Estimates for ideal, clean interfaces

Pm-3n Mo3Ga(110) on I41/a SrMoO4(112) | estimated r2SCAN+rVV10 (remark: this method failed a lab check: work of separation) | work of separation: 1.5 J/m2
R-3 NaBiO3(0001) on Cmc21 Zn2PN3(100) | estimated r2SCAN+rVV10 | work of separation: 0.7 J/m2
I41md TaP(103) on Cmc21 K2S3(100) | estimated r2SCAN+rVV10 (remark: this method failed a lab check: work of separation) | work of separation: 0.9 J/m2
PtSn(10-10) on a FeNi3(110) substrate | estimated r2SCAN+rVV10 | work of separation: 2.8 J/m2
zinc orthostannate (101) [spinel (111)] on a CaO2H2(0001) substrate | estimated r2SCAN+rVV10 | work of separation: 1 J/m2
potassium(110) on a tetragonal hafnium oxide (001) substrate | estimated r2SCAN+rVV10 (remark: this method failed a lab check: work of separation) | work of separation: 0.7 J/m2
yttrium platinum antimonide (110) on a trigonal silica(10-11) substrate | estimated r2SCAN+rVV10 | work of separation: 2.4 J/m2
SrTl(111) on a molybdenum monocarbide (11-20) substrate | estimated r2SCAN+rVV10 | work of separation: 2.3 J/m2
VIr3(111) on an YMg(100) substrate | estimated r2SCAN+rVV10 | work of separation: 3.8 J/m2
iridium(001) on an Y-ended yttrium diboride (0001) substrate | estimated r2SCAN+rVV10 (remark: this method has passed no lab check, and failed one on pairs that react) | work of separation: 5.3 J/m2
bcc tungsten(111) on a silver iodide (111)B substrate | estimated r2SCAN+rVV10 (remark: this method failed a lab check: work of separation) | work of separation: 1.9 J/m2
platinum silicide (101) on a PdCoO2(01-12) substrate | estimated r2SCAN+rVV10 | work of separation: 2 J/m2
NdHg(110) on a calcium fluoride (111) substrate | estimated r2SCAN+rVV10 (remark: this method failed a lab check: work of separation) | work of separation: 0.5 J/m2
SrCaSn(001) on a Li2PdO2(011) substrate | estimated r2SCAN+rVV10 | work of separation: 0.8 J/m2
ruthenium(10-10) on a niobium pentoxide (100) substrate | estimated r2SCAN+rVV10 (remark: this method failed a lab check: work of separation) | work of separation: 1.7 J/m2
Im-3m V(100) on P-3m1 Mg3Nb6O11(10-10) | estimated r2SCAN+rVV10 (remark: this method failed a lab check: work of separation) | work of separation: 2.8 J/m2